Estimates, from a fitted model

Each compound, then its ML-estimated formation enthalpy [eV/at.]
Pt2W: -0.28
AsNa: -0.40
YCo: -0.17
Te0.96Mo0.04O2: -1.1
Cs2NaNCl6: -1.4
HoIO: -3.0
Br4K2Mn: -1.7
AsCd4Cl6Rb: -1.2